These calculated values have been blurred a little, so none is exact.

For the N_O–N_O pair in periclase (MgO), we find the approximate PBE0 pairing energy (N_O′ + N_O′ ⇌ (N_O–N_O)′′, positive if bound) to be about -0.42 eV.
For a MoTe2(0001) (P63/mmc)/BeSe(111)A (F-43m) junction, we find the approximate r2SCAN+rVV10 with HSE06 band edges barrier height for electrons going from the substrate to the film to be about -2.8 eV.
Next is the Sc5Si3/Si(001) interface, with As segregated at the interface (remark: this method failed its lab check), where approximate r2SCAN with HSE06 band edges puts the electron injection barrier at about -0.07 eV.
Within the approximate r²SCAN approximation, the activation barrier for 3D migration (upper bound) for vacancy-assisted diffusion of substitutional Sc on Hf sites in polar orthorhombic HfO2 (Pca21, q=-5) (remark: The guest and the vacancy have formal charges of one sign, so they may repel, and be kept together only by the definition; The r2SCAN search in 96 sites also met a path whose top is at only about 2.2 eV) takes the value 4.32 eV.
For a system consisting of amorphous HfSiO4 with a Ca3Zn metal gate (remark: a learned potential made the glass), the approximate r²SCAN rigid work of separation is about 3.18 J/m².
The approximate HSE result for the pairing energy (neutral defects, positive if bound) of the C_O–Li_i pair in quartz (SiO2) (P3221) is 3.54 eV.
Q: What is the approximate r²SCAN solute-vacancy binding energy (positive = attractive) for vacancy-assisted diffusion of substitutional Al on W sites in bcc W (Im-3m)? A: 0.23 eV.
Evaluating the vacancy formation energy E_f for vacancy-assisted diffusion of substitutional Ta on Nb sites in bcc Nb (Im-3m) with approximate r²SCAN gives about 2.89 eV.
The approximate HSE number for the metastable (3-/2-) defect level below the bottom of the conduction band of Ga_Hf in monoclinic HfZrO4 (Pc, ordered alloy) (remark: some electrons of Ga_Hf(-3) may be the host's own; the host may rearrange around Ga_Hf(-3)) is -0.09 eV.
The approximate HSE06+SOC data give the barrier height for electrons going from the first layer to the second layer for the junction between AlSb and In0.6875Ga0.3125As on a (001) InAs substrate as -1.70 eV.
System: interstitial bromine at the interface of Si0.75Ge0.25 grown on (001)-oriented silicon (1.69×10¹⁴ cm⁻²) (remark: the alloy is an ordered stand-in); functional: approximate r²SCAN; E(interstitial in Si interior) − E(main interface site): about 0.17 eV.
The approximate r²SCAN value of the activation energy for diffusion (E_a) for vacancy-assisted diffusion of substitutional Cr on Nb sites in bcc Nb (Im-3m) is 3.0 eV.
Entry for a vacancy of B next to a vacancy of N in BN (F-43m) (remark: v_N can rearrange into a lower defect): approximate HSE pairing energy (neutral defects, positive if bound) = 5.9 eV.
Note that the approximate HSE shift of the VBO and CBO (In0.5Al0.5As − In0.5Ga0.5As) for an interstitial chlorine atom at the interface of In0.5Al0.5As grown on (001)-oriented In0.5Ga0.5As (1.44×10¹⁴ cm⁻²) is -0.05 eV.
Evaluating the ΔE_seg (Si0.5Ge0.5 bulk → interface) for B replacing Ge or Si at the interface between Si0.5Ge0.5 and the Si(110) substrate (1.19×10¹⁴ cm⁻²) (remark: the alloy is an ordered stand-in) with approximate HSE gives about 0.09 eV.
